# Output of a DFT surrogate for known or invented materials (not calculations)

At the ML-r2SCAN level, Ca₅Be₉B₆Pd₆Au₄ (P4/mmm) shows a K_0 of 119 GPa. According to ML-r2SCAN, the a-SiO₂/a-HfO₂ interface with Be–Sr oxide interlayer (cation ratio 75:25) (remark: a learned potential made the glass; this method failed a lab check; the HfO2 is largely crystalline) has a Vth change of -0.315 V. According to ML-r2SCAN+rVV10, ZnInAlSnN4 (Pc) has an elastic shear modulus of 78 GPa. At the ML-r2SCAN+rVV10 level, K2HgNpSe4 (P2/m) shows a valence-band hole effective mass of 1.20 m0. At the ML-r2SCAN level, NaNb₃O₈ (P3m1) shows a Tr(κ_L)/3 of the isotopically pure material at 300 K (BTE, r2SCAN functional) of 2.27 W m-1 K-1. According to ML-r2SCAN, K₃NpO₄(OH)₂·3H₂O (C2/c) has a total (electronic + ionic) dielectric constant of 7.2. At the ML-r2SCAN+D3 level, a-Ge₁₃Si₂₇Se₆₀ (at.%) (remark: a learned potential made the glass) shows an estimated energy gap excluding band tails of 2.06 eV. According to ML-r2SCAN, the (10-14) surface of Y2SeF4 (R-3m) (from the bulk band edges) has an IP of 5.81 eV. At the ML-r2SCAN+rVV10 with HSE06 band edges level, BaAgSb (0001) with a KNdS₂ (101̄4) overlayer (remark: 4f levels left out) shows a valence band offset (film relative to the substrate) of -3.29 eV. At the ML model of a dielectric-dependent hybrid + spin-orbit coupling level, Ba0.5Pb0.5Sn0.75Ti0.25O3/Ba0.5Pb0.5TiO3 on PbTiO3(001) (remark: this method failed a lab check) shows a conduction band offset (second layer relative to the first layer) of -0.93 eV. At the ML-r2SCAN+rVV10 level, a-Si₆As₁₅Se₇₉ (at.%) (remark: a learned potential made the glass) shows an E of 12.6 GPa. At the ML-r2SCAN+rVV10 level, K₆O₂S(21̄1̄3) surface (R3̄) shows a surface energy γ of 0.31 J/m2. According to ML-HSE06, CrO(SeO4) (Pnma) has an estimated band-gap energy of 2.34 eV. According to ML-HSE06, NbVAg₆Te₈ (I4̄m2) has an optical permittivity ε_opt of 7.39. At the ML-r2SCAN with HSE06 band edges level, IrGa on GaN(0001) (remark: this method failed a lab check) shows a barrier height Φ_Bn of 0.99 eV. At the ML-r2SCAN with hybrid band edges level, a-Sn₀.₆Zr₀.₄O₂ on a GaN substrate (remark: a learned potential made the glass; this method failed a lab check) shows a conduction band offset (insulator relative to the semiconductor) of -0.27 eV. At the ML-r2SCAN+U level, BaCdF₅(001) surface (P2₁/c) (from the bulk band edges) shows an IP of 8.02 eV. According to ML-r2SCAN with HSE06 band edges, RhPb₂ on a SiGe (110) substrate (remark: this method failed a lab check) has a barrier height Φ_Bn of 0.76 eV. At the ML-r2SCAN level, BiSb₃S₆ (Pmc2₁) shows an optical permittivity ε_opt of 11.4. At the ML-r2SCAN level, BeSiN₂(100) surface (P4₁2₁2) shows an IP of 5.96 eV. According to ML-r2SCAN, LaSn2Fe2 (I4/mmm) (remark: without LO-TO splitting) has a highest phonon wavenumber at q = 0 (without LO–TO splitting) of 219 cm⁻¹. According to ML-r2SCAN with HSE06 band edges, Gd3Si5 on SiGe(110) (remark: this method failed a lab check; 4f levels left out) has a barrier height Φ_Bn of 0.67 eV. At the ML-r2SCAN level, amorphous Co52Nb36Si12 (remark: a learned potential made the glass) shows a density of 8.35 g/cm3. According to ML-HSE06 + spin-orbit coupling, the interface of GaAs₁₋ₓSbₓ (x = 0.6875) with InₓAl₁₋ₓAs (x = 0.3125), coherently strained to (110)-oriented GaAs (remark: this method failed a lab check) has a valence band offset (first layer relative to the second layer) of 1.11 eV.